These calculated values have been blurred a little, so none is exact

{"compound": "wurtzite BeO", "system": "F_O substitution", "method": "approximate HSE06", "(+1/-1) level measured from the valence band maximum [eV]": 7.86}
{"compound": "SiC", "space_group": "P63mc", "system": "0 state of B_Si with a neighbouring V_Si, 4H, unpaired electrons: 1", "method": "approximate HSE06", "energy barrier for diffusion (excluding formation) (within the (0 0 1) plane) [eV]": 6.77}
{"compound": "rhombohedral YOF", "system": "+3 state of diffusing Cr interstitials, unpaired electrons: 3", "method": "approximate r2SCAN", "remark": "r2SCAN's barrier changed by +0.56 eV from the smaller supercell to the larger, so it may not be converged in the cell's size; In r2SCAN the search met a form with two or more host atoms on other elements' sites, 2.6 eV under the path's top", "migration barrier (within the (0 0 1) plane) [eV]": 3.1}
{"compound": "alpha-quartz SiO2", "space_group": "P3221", "system": "nearest-neighbor pair of germanium in place of one silicon atom and carbon replacing an oxygen atom", "method": "approximate HSE06", "remark": "C_O–Ge_Si(+2) has rearranged away from the named sites; C_O–Ge_Si can rearrange into a lower defect", "transition level for +2/0 relative to the VBM [eV]": 2.31}
{"compound": "β-Ga2O3", "space_group": "C2/m", "system": "complex of indium on the gallium site and a S_O substitution", "method": "approximate HSE06", "+2/0 level, VBM-referenced [eV]": 1.25}
{"compound": "HfZrO4", "space_group": "Pc", "system": "nearest-neighbor pair of substitutional N on the O sublattice and a N_O substitution, an ordered alloy", "method": "approximate HSE06", "remark": "N_O–N_O(+4) may not be converged", "ε(+4/+3) − E_V [eV]": 1.72}
{"compound": "θ-Al2O3", "system": "vacancy of Al next to interstitial H", "method": "approximate HSE06", "thermodynamic charge transition level (0/-1) from the valence band [eV]": 1.17}
{"compound": "h-BN", "space_group": "P63/mmc", "system": "complex of H at an interstitial site and Si on the B sublattice at nearest-neighbour separation", "method": "approximate HSE06", "+2/0 charge-state transition energy above the VBM [eV]": 1.27}
{"compound": "zinc-blende CdTe", "system": "substitutional Cl on the Te sublattice paired with In replacing a Cd atom", "method": "approximate HSE06", "thermodynamic charge transition level (+2/0) from the valence band [eV]": 1.27}
{"compound": "monoclinic ZrO2", "space_group": "P21/c", "system": "Ta_Zr-Y_Zr pair", "method": "approximate HSE06", "binding energy, neutral complex from neutral partners [eV]": 4.25}
{"compound": "silicon", "system": "single Si interstitial directly beside Ge on the Si sublattice", "method": "approximate HSE06", "neutral complex dissociation energy [eV]": 0}
{"compound": "monoclinic HfO2", "system": "Ba on the Hf sublattice and the Sn_Hf substitutional defect on neighbouring sites", "method": "approximate HSE06", "remark": "the host may rearrange around Ba_Hf–Sn_Hf(0); the host may rearrange around Ba_Hf(0)", "energy lowering upon pairing, Ba_Hf(0) + Sn_Hf(0) → Ba_Hf–Sn_Hf(0) [eV]": 1.01}